# Surrogate-model predictions (not calculations)

formula, symmetry, method, remark, estimated band-gap energy [eV]
CdBeCl₄, Cmcm, ML-HSE06, -, 5.06
Sm₃Y₃Tl₂Si₇O₂₄, Imma, ML-HSE06, 4f levels left out, 4.81
SrLa₂IrO₆, P2₁/c, ML-HSE06, -, 1.63
Ag₃GeF₆, P222₁, ML-HSE06, -, 0.13
Pr₃B₂TiO₉, C2/m, ML-HSE06, 4f levels left out, 2.45
PdSi₃Ge₂, P1, ML-HSE06, -, 0.10
ZrSn, Pnma, ML-HSE06, -, 0.00
Ce₆Cr₃CdP₆Rh₄O₉, P1, ML-HSE06, -, 0.00
CoMnB2O5, P43, ML-HSE06, -, 4.13
HfH6W4Te4, P21/m, ML-G0W0 with spin-orbit coupling, -, 0.98
Ge3B7O13I, R3c, ML-HSE06, -, 5.13
BaCu3S3, P63/m, ML-HSE06, -, 0.00
Y₁₂Te₃P₈S, P1, ML-HSE06, -, 0.00
MnTe2, Fd-3m, ML-HSE06, -, 0.00
Zn₂CrO₄, C2/c, ML-HSE06, -, 1.72
Ba2YO3Br, P4/nmm, ML-HSE06, -, 4.89
C8H3BrO4Zn, P1, ML-HSE06, -, 4.18
FrCsMo₃O₈, P6₃/mmc, ML-HSE06, -, 0.49
CuMnTl₄Se₈, I4/mmm, ML-HSE06, -, 0.00
Na2YbV3Ag3O11, R3c, ML-HSE06, -, 1.31
SrMg₃Ga₄Sb₂, P2₁2₁2, ML-HSE06, -, 0.00
Sr₃Mn₂Cu₂Sb₄, P-3, ML-HSE06, -, 0.54
MnPd₂, Pnma, ML-HSE06, -, 0.00
FrCdPO₄, R-3, ML-HSE06, -, 4.70